Estimated by a model fitted to DFT

Q: What does ML-r2SCAN+rVV10 give for NbPd3(112) grown on Ti3Al(0001)?
A: The work of separation is 4.7 J/m².

Task: estimate the ML-r2SCAN+rVV10 result for tetragonal MoO2(101) grown on AgInSe2(101) (remark: this method failed a lab check: work of separation).
Answer: work of separation 1 J/m²

Task: estimate the ML-r2SCAN+rVV10 result for Cu(111) grown on Cs2HgO2(001) (remark: this method failed a lab check: work of separation).
Answer: work of separation 0.4 J/m²

Task: estimate the ML-r2SCAN+rVV10 result for fcc Co(111) grown on PdSb2(111).
Answer: work of separation 2.5 J/m²

Q: What does ML-r2SCAN+rVV10 give for La(001)/Ta2C(01−11) (remark: this method has passed no lab check, and failed one on pairs that react)?
A: The work of separation is 2.6 J/m².

Q: What does ML-r2SCAN+rVV10 give for Ba(110)/LiGaO2(100) (remark: this method failed a lab check: a work of adhesion's change between two substrates)?
A: The work of separation is 2.3 J/m².

Q: What does ML-r2SCAN+rVV10 give for hexagonal NbN(10-10) grown on MgAg(111)?
A: The work of separation is 1.7 J/m².

Task: estimate the ML-r2SCAN+rVV10 result for Nb5N6(10-10) grown on Nb2Se3(10-1).
Answer: work of separation 1.6 J/m²

Q: What does ML-r2SCAN+rVV10 give for P4/nmm HfSiS(001) on I41/a ZrGeO4(001) (remark: this method failed a lab check: work of separation)?
A: The work of separation is 1.4 J/m².

Task: estimate the ML-r2SCAN+rVV10 result for Zr(0001)/zinc blende-type BN(110) (remark: this method failed its lab check).
Answer: work of separation 2.7 J/m²

Q: What does ML-r2SCAN+rVV10 give for ZrTe2(0001) grown on cubic TaN(100)?
A: The work of separation is 1 J/m².

Q: What does ML-r2SCAN+rVV10 give for LaGa2(10-12) grown on bcc W(110)?
A: The work of separation is 3.1 J/m².

Task: estimate the ML-r2SCAN+rVV10 result for LaSn3(100) grown on hexagonal NbN(10-10).
Answer: work of separation 1.9 J/m²

Q: What does ML-r2SCAN+rVV10 give for P21/c MoO2(10-1) on Pbcm CaNb2O4(010) (remark: this method failed a lab check: work of separation)?
A: The work of separation is 1.9 J/m².

Q: What does ML-r2SCAN+rVV10 give for Pmn21 WTe2(001) on Fd-3m Ge(111) (remark: this method failed a lab check: work of separation)?
A: The work of separation is 0.5 J/m².

Task: estimate the ML-r2SCAN+rVV10 result for BaMoO3(111) grown on SnO2(101) (remark: this method failed a lab check: work of separation).
Answer: work of separation 3.9 J/m²

Task: estimate the ML-r2SCAN+rVV10 result for Au(111)/rutile-type SiO2(100) (remark: this method failed a lab check: a work of adhesion's change between two substrates).
Answer: work of separation 0.4 J/m²

Q: What does ML-r2SCAN+rVV10 give for Ca(110) grown on YbSi2(11-21)?
A: The work of separation is 2.2 J/m².

Q: What does ML-r2SCAN+rVV10 give for AuZn(110) grown on YFeO3(100) (remark: this method failed a lab check: work of separation)?
A: The work of separation is 1.4 J/m².

Task: estimate the ML-r2SCAN+rVV10 result for MgF2(110) grown on trigonal La2O3(0001).
Answer: work of separation 1.1 J/m²

Q: What does ML-r2SCAN+rVV10 give for Pd3Te2(010) grown on Zn3P2(100) (remark: this method failed a lab check: work of separation)?
A: The work of separation is 1.5 J/m².

Q: What does ML-r2SCAN+rVV10 give for Fm-3m Ir2P(110) on P213 FeSi(110) (remark: this method failed a lab check: work of separation)?
A: The work of separation is 3.5 J/m².

Task: estimate the ML-r2SCAN+rVV10 result for NbP(101) grown on Ti3Al(0001).
Answer: work of separation 4.1 J/m²

Task: estimate the ML-r2SCAN+rVV10 result for P21/c NdS2(100) on P21/c Ca3WO6(001).
Answer: work of separation 1.4 J/m²